## Si$_{0.1}$Sn$_{0.9}$O$_2$–single-layer WS$_2$ interface
ML-r2SCAN with hybrid band edges results
remark: a learned potential made the glass; this method failed a lab check
electron barrier: -1.67 eV

## Sn$_{0.9}$Ta$_{0.1}$O$_{0.7}$N$_{0.3}$–GaN interface
ML-r2SCAN with hybrid band edges results
remark: a learned potential made the glass; this method failed a lab check
electron barrier: -0.12 eV

## amorphous Al2Si2O7 on Ga2AsP
ML-r2SCAN with hybrid band edges results
remark: a learned potential made the glass; this method failed a lab check
electron barrier: 2.94 eV

## Ge$_{0.4}$Si$_{0.6}$O$_2$–GaSb interface
ML-r2SCAN with hybrid band edges results
remark: a learned potential made the glass; this method failed a lab check
electron barrier: 2.61 eV

## La$_{0.9}$Al$_{0.1}$O$_{1.5}$–single-layer WSe$_2$ interface
ML-r2SCAN with hybrid band edges results
remark: a learned potential made the glass; this method failed a lab check
electron barrier: 3.10 eV

## Si$_{0.3}$Sn$_{0.7}$O$_2$–GaN interface
ML-r2SCAN with hybrid band edges results
remark: a learned potential made the glass; this method failed a lab check
electron barrier: -0.41 eV

## Ta$_{0.6}$Si$_{0.4}$O$_{2.3}$–single-layer WS$_2$ interface
ML-r2SCAN with hybrid band edges results
remark: a learned potential made the glass; this method failed a lab check
electron barrier: 0.87 eV

## ZrZnO$_3$–4H-SiC interface
ML-r2SCAN with hybrid band edges results
remark: a learned potential made the glass; this method failed a lab check
electron barrier: -0.15 eV

## amorphous Tm0.8Dy0.2O1.5 on 4H-SiC
ML-r2SCAN with hybrid band edges results
remark: a learned potential made the glass; this method failed a lab check; 4f levels left out
electron barrier: -0.08 eV

## Ga$_{0.6}$Ge$_{0.4}$O$_{1.24}$N$_{0.31}$–4H-SiC interface
ML-r2SCAN with hybrid band edges results
remark: a learned potential made the glass; this method failed a lab check
electron barrier: -0.76 eV

## amorphous Hf0.5Zr0.5O1.71N0.19 on GaN
ML-r2SCAN with hybrid band edges results
remark: a learned potential made the glass; this method failed a lab check
electron barrier: 1.26 eV

## amorphous Nb2Ge2O9 on GaN
ML-r2SCAN with hybrid band edges results
remark: a learned potential made the glass; this method failed a lab check
electron barrier: 1.16 eV

## Ba$_{0.7}$Y$_{0.3}$O$_{1.15}$–GaN interface
ML-r2SCAN with hybrid band edges results
remark: a learned potential made the glass; this method failed a lab check
electron barrier: 1.04 eV

## Al$_{0.8}$Tm$_{0.2}$O$_{1.5}$–Ge interface
ML-r2SCAN with hybrid band edges results
remark: a learned potential made the glass; this method failed a lab check; 4f levels left out
electron barrier: 2.85 eV

## amorphous Zr0.6Al0.4O1.1N0.47 on Si3Ge
ML-r2SCAN with hybrid band edges results
remark: a learned potential made the glass; this method failed a lab check
electron barrier: 1.04 eV

## Zr$_{0.3}$Sn$_{0.7}$O$_2$–Ga$_2$AsP interface
ML-r2SCAN with hybrid band edges results
remark: a learned potential made the glass; this method failed a lab check
electron barrier: -0.80 eV